Estimates, from a fitted model

compound | ML-estimated elastic stiffness constant C12 [GPa]
Ga0.95Hg0.05 = 37.6
V0.85Cu0.15 = 120
AlTe = 20.3
SrBi = 29.4
Ni0.38V0.62 = 148
AgPd0.9Rh0.1 = 125
LaSm = 23.6
AlTcNi2 = 187
Ho6Cr6MoC10 = 97
Na0.94Ti0.58Ni0.42O2 = 84
TmTi = 46.1
MnGaCu2 = 102
CsZnBr3 = 8.2
NdTlN2 = 81
Er6Mn2Si6O25 = 97
Rb2CuO2 = 23.2
Tl3SrAsS4 = 16.4
Bi2PtO4 = 64
Ba0.04Zr0.96O2 = 147
Zn0.13Cd0.87S (P63mc) = 52
HfP = 60
ScBr3 = 9.3
Mo0.75Re0.25NbV = 163
RbAl = 10.3
Yb3In4 = 25.5
GaAu3 = 120
Ga0.05P0.95 = 22.4
Mn2.43Fe0.47Ca0.09Ba0.03Al1.98Si3O12 = 110
NdHoZn3TeRh10 = 126
Ta0.78P0.25Se2 = 34.5
Fe0.55Ni0.45 = 128
tetragonal HoSeF (P4/nmm) = 59